Properties predicted by machine learning for known or invented materials (not calculations):

Crystal; Space group; Case; Theory; Lattice thermal conductivity without isotope scattering [W/m-K]
MnCd2Se2S; P1, triclinic; at 300 K; ML-r2SCAN+rVV10; 4.5